monoclinic Bi₁₆I₇O₃₅Si₂Y₇ (space group C2/c, #15) by ML-DFT (r2SCAN) → electronic contribution to the dielectric constant 5.50